# Estimates from a network trained on simulations for known or invented materials (not calculations)

Compound  Symmetry  System  Theory  Remark  Result
amorphous Si0.57Ti0.43O1.333N0.444  -  -  ML-r2SCAN meta-GGA  a learned potential made the glass  estimated electronic gap counting tail states 2.0 eV
Cd3BeTe4  Pmn21  (230) surface, from the bulk band edges  ML-r2SCAN meta-GGA  -  ionization energy 5.5 eV
SrRuIr2Ga4  R-3m  -  ML-r2SCAN meta-GGA  -  estimated VBM–CBM gap 0.0 eV
RhS bilayer  -  -  ML-r2SCAN+rVV10  this method failed a lab check  work of adhesion (Wad) 0.52 J/m²
PrNiAsPIr  P-4  -  ML-r2SCAN meta-GGA  -  ΔHf -1.0 eV per atom
Ca2AlNbO6  R3  neutral O vacancy, O-rich  ML-DFT-LDA  -  E_form 6.6 eV
CaAl2Si2  Pnma  -  ML-HSE06 hybrid DFT  -  estimated VBM–CBM gap 0.0 eV
monolayer PbI2 on TaSe2  -  -  ML-r2SCAN+rVV10  -  unrelaxed separation energy per unit area 0.2 J/m²